ML-r2SCAN+rVV10 gives hexagonal V₂GaC (0001) deposited on cubic zinc selenide (111)A (remark: this method failed a lab check) a work of separation of 2.39 J m⁻².
ML-r2SCAN+rVV10 predicts that orthorhombic Cu₃Al (100) deposited on rhombohedral sodium yttrium sulfide (0001) (remark: this method failed a lab check) has a work of separation of 0.39 J m⁻².
ML-r2SCAN+rVV10 predicts that tetragonal Cs₂HgO₂ (101) deposited on cubic gallium arsenide (110) (remark: this method failed a lab check) has a work of separation of 0.19 J m⁻².
ML-r2SCAN+rVV10 gives orthorhombic Nb₃B₄ (011) deposited on hexagonal zinc oxide (112̄0), fit 3 (remark: this method failed a lab check) a work of separation of 2.68 J m⁻².
ML-r2SCAN+rVV10 predicts that hexagonal tungsten disulfide (0001) deposited on orthorhombic indium(I) iodide (010) (remark: this method failed a lab check) has a work of separation of 0.29 J m⁻².
ML-r2SCAN+rVV10 predicts that Fm-3m Na2S(110) on I-42m Cu2CdSiTe4(001) (remark: this method failed a lab check) has a work of separation of 0.57 J m⁻².
ML-r2SCAN+rVV10 gives cubic aluminum (111) deposited on cubic cesium fluoride (100) (remark: this method failed a lab check) a work of separation of 0.38 J m⁻².
ML-r2SCAN+rVV10 predicts that tetragonal Mg₂NF (101) deposited on monoclinic InGa₃N₄ (010) [wurtzite (11-20)] (remark: this method failed a lab check) has a work of separation of 1.68 J m⁻².
ML-r2SCAN+rVV10 gives tungsten (110) [Im3̄m] deposited on rhombohedral zinc silicate (112̄0) (remark: this method failed a lab check) a work of separation of 2.17 J m⁻².
ML-r2SCAN+rVV10 gives tin selenide (100) [Pnma] deposited on cubic bismuth silicon oxide (110) (remark: this method failed a lab check) a work of separation of 0.47 J m⁻².
ML-r2SCAN+rVV10 predicts that cubic bismuth germanate (100) deposited on cubic boron nitride (100) (remark: this method failed a lab check) has a work of separation of 2.46 J m⁻².
ML-r2SCAN+rVV10 predicts that rhombohedral arsenic (0001) deposited on cubic strontium selenide (100) (remark: this method failed a lab check) has a work of separation of 0.35 J m⁻².
ML-r2SCAN+rVV10 predicts that hexagonal tungsten carbide (101̄0) deposited on monoclinic arsenic telluride (001) (remark: this method failed a lab check) has a work of separation of 1.16 J m⁻².
ML-r2SCAN+rVV10 gives Cmcm CaPtO3(110) on P4/nmm SnO(001) (remark: this method failed a lab check) a work of separation of 1.67 J m⁻².
ML-r2SCAN+rVV10 predicts that F-43m ZnS(110) on I-42d CuGaS2(101) (remark: this method failed a lab check) has a work of separation of 0.60 J m⁻².
ML-r2SCAN+rVV10 predicts that P-3m1 CaZn2P2(0001) on Ibam SiS2(010) (remark: this method failed a lab check) has a work of separation of 0.29 J m⁻².
ML-r2SCAN+rVV10 gives P-3m1 Mg3Sb2(0001) on Fm-3m BaF2(110), fit 3 (remark: this method failed a lab check) a work of separation of 0.89 J m⁻².
ML-r2SCAN+rVV10 predicts that cubic strontium chloride (111) deposited on tetragonal copper gallium sulfide (101) (remark: this method failed a lab check) has a work of separation of 0.35 J m⁻².
ML-r2SCAN+rVV10 gives P42/nmc HfO2(001) on P-43m Cu3NbSe4(110) (remark: this method failed a lab check) a work of separation of 0.62 J m⁻².
ML-r2SCAN+rVV10 gives I41/amd CaCrO4(100) on P21 HfZrO4(001) [ferroelectric hafnia (100)] (remark: this method failed a lab check) a work of separation of 1.29 J m⁻².
ML-r2SCAN+rVV10 predicts that trigonal praseodymium(III) oxide (0001) deposited on cubic scandium oxide (100) (remark: this method failed a lab check) has a work of separation of 1.74 J m⁻².
ML-r2SCAN+rVV10 predicts that cubic silver (100) deposited on cubic dysprosium oxide (110) (remark: this method failed a lab check) has a work of separation of 0.90 J m⁻².
ML-r2SCAN+rVV10 predicts that Pna21 ZnGeN2(010) on P63mc BeO(10-10) (remark: this method failed a lab check) has a work of separation of 1.10 J m⁻².
ML-r2SCAN+rVV10 predicts that cubic copper (111) deposited on orthorhombic Hf₃AlN (010) (remark: this method failed a lab check) has a work of separation of 3.99 J m⁻².